Machine-learning estimates, not calculations

formula  space group  system  method  result
alpha-Ge  -  Lu on Ge's site next to P on Ge's site  surrogate HSE06  complex binding energy for total charge 0 0.87 eV
cuprite (Cu2O)  -  nearest-neighbour pair of an extra Fe atom between lattice sites and Sr at a site normally held by Cu  ML-HSE06  binding energy (positive if they attract) (Fermi level at the valence band's top) -0.82 eV
monoclinic Ga2O3  -  La_Ga substitutional defect and a single F atom replacing O on neighbouring sites  ML-estimated HSE06  charge-conserving binding energy for F_O(+1) + La_Ga(0) → F_O–La_Ga(+1) 0.25 eV
w-AlN  -  nearest-neighbour configuration of Y occupying one Al site and one O atom in an interstitial position  ML-estimated HSE06  E_B (neutral) 0.57 eV
4H-SiC  P63mc  nearest-neighbour pair of the C_i defect and one Zn atom in place of a host Si atom  estimated HSE06  binding energy for E_F pinned at the valence band's top 2.58 eV
C  Fd-3m  Sr on C's site next to interstitial H  ML-estimated HSE06  binding energy (positive if they attract) (Sr_C(0) + H_i(0) → Sr_C–H_i(0)) 3.66 eV
quartz (SiO2)  P3221  Ge on Si's site next to interstitial Cr  surrogate HSE06  binding energy in the neutral charge state 0.92 eV
ceria (CeO2)  Fm-3m  nearest-neighbor pair of a Sc atom occupying a Ce site and substitutional Be on the Ce sublattice  ML-HSE06  E_B (neutral) 0.89 eV
rutile SnO2  -  chlorine atom at an interstitial site beside nitrogen at an oxygen site  ML-estimated HSE06  binding energy (positive if they attract) (N_O(0) + Cl_i(+1) → N_O–Cl_i(+1)) 0.39 eV
monoclinic ZrO2  P21/c  O_Zr-N_i pair  surrogate HSE06  complex binding energy for total charge +4 1.32 eV
silicon  -  extra, interstitial Si atom beside an extra, interstitial Cu atom  surrogate HSE06  binding energy (positive if they attract) (between neutral defects) 1.43 eV
HfZrO4  Pc  one Sr atom in place of a host Hf atom as a nearest neighbour of Re substituting for Zr, an ordered alloy  surrogate HSE06  binding energy at E_F = the host's own trapped hole's level -0.83 eV
rutile GeO2  -  nearest-neighbor pair of silicon replacing a germanium atom and substitutional carbon on the oxygen sublattice  ML-predicted HSE06  binding energy for C_O(-2) + Si_Ge(0) → C_O–Si_Ge(-2) -0.15 eV
ferroelectric orthorhombic HfO2  -  Cu replacing a Hf atom next to Sr replacing a Hf atom  surrogate HSE06  binding energy (positive if they attract) (Cu_Hf(-1) + Sr_Hf(-1) → Cu_Hf–Sr_Hf(-2)) 1.27 eV
β-Si3N4  P63/m  Hf_Si substitution paired with interstitial K  estimated HSE06  binding energy, neutral complex from neutral partners 1.76 eV
bixbyite In2O3  Ia-3  nearest-neighbour configuration of S at a site normally held by O and Zr at a site normally held by In  ML-estimated HSE06  complex binding energy for total charge +7 -1.63 eV
bulk hexagonal BN  -  first-neighbour pair formed by Mg at a site normally held by B and C occupying one B site  ML-HSE06  binding energy evaluated at mid-gap 1.95 eV
InGaZnO4  P2/m  Ca on Zn's site next to K on Zn's site, an ordered alloy  estimated HSE06  binding energy with pair and constituents neutral 0.12 eV
rutile TiO2  -  missing Ti atom paired with an extra, interstitial Co atom  estimated HSE06  reaction energy gain for v_Ti(0) + Co_i(+3) → v_Ti–Co_i(+3) 1.25 eV
bixbyite Sc2O3  -  nitrogen atom occupying an oxygen site next to a P_Sc substitution  estimated HSE06  binding energy (positive if they attract) (N_O(+4) + P_Sc(+2) → N_O–P_Sc(+6)) -0.45 eV
wurtzite GaN  -  F_N-Ti_Ga complex  ML-HSE06  reaction energy gain for F_N(0) + Ti_Ga(+1) → F_N–Ti_Ga(+1) 0.53 eV
tetragonal SrTiO3  -  substitutional magnesium on the titanium sublattice beside carbon substituting for strontium  ML-estimated HSE06  energy released by the reaction C_Sr(0) + Mg_Ti(-2) → C_Sr–Mg_Ti(-2) 0.38 eV
zinc-blende InP  -  Mg on In's site next to interstitial In  surrogate HSE06  pair binding energy (Mg_In(-1) + In_i(+3) → Mg_In–In_i(+2)) 1.68 eV
α-Al2O3  R-3c  complex of a Be_i interstitial and a Ni_i interstitial  surrogate HSE06  binding energy (positive if they attract) (Fermi level at the conduction band's bottom) 0.88 eV